WCr4CuS8 (F-43m, no. 216)
functional: ML-r²SCAN
hole mass: 2.0 m_e

NiGeF6 (R-3, no. 148)
functional: ML-r²SCAN
hole mass: 22 m_e

RbSbTe4As4 (P21/c, no. 14)
functional: ML-r²SCAN
hole mass: 0.9 m_e

BaLiNa3TeO6 (C2, no. 5)
functional: ML-r²SCAN
hole mass: 7 m_e

BiGa23In8P32 (P-31m, no. 162), carriers: holes
functional: ML-HSE06 with spin-orbit coupling where it matters, averaged at 300 K, over all directions
mean hole mass in HSE06: 0.6 mₑ

Cs2BaI2F2 (P23)
functional: ML-r2SCAN+rVV10
hole mass: 4 m_e

Sr6N3AuBr2 (P-6m2, no. 187)
functional: ML-r²SCAN
hole mass: 11 m_e

Li13H15NO5 (P-1, no. 2)
functional: ML-r2SCAN+rVV10
hole mass: 11 m_e

Na2La5Y3Ge2Te9 (P21/c)
functional: ML-r2SCAN+rVV10
hole mass: 0.6 m_e

Sc2CaPo4 (P2/m, no. 10)
functional: ML-r2SCAN+rVV10
hole mass: 0.28 m_e

Ag6CdBr4F4 (P1, no. 1)
functional: ML-r²SCAN
hole mass: 2.4 m_e

C10H14CuO4 (P21/c, no. 14)
functional: ML-r2SCAN+rVV10
hole mass: 15 m_e